Compound & Method & Interfacial energy per unit area (γ_int) [J/m^2] \\
\hline
YPt3 on BeTe(110) & ML-r2SCAN & 0.26 \\
Ca5Au3 on β-Ga2O3(100) & ML-r2SCAN & -3.21 \\
Mo/AlGaN₂(0001̄) Schottky contact & ML-r2SCAN & 1.45 \\
V₃Si/GaN(0001̄) Schottky contact & ML-r2SCAN & 0.95 \\
Zr₂Ni/AlGaN₂(0001) Schottky contact & ML-r2SCAN & -1.34 \\
NiSi₂/ZnO(0001̄) Schottky contact & ML-r2SCAN & -1.37 \\
YB₁₂/CdZnTe₂(001) Schottky contact & ML-r2SCAN & 1.59 \\
Ta3Au on ZnO(000-1) & ML-r2SCAN & -1.61 \\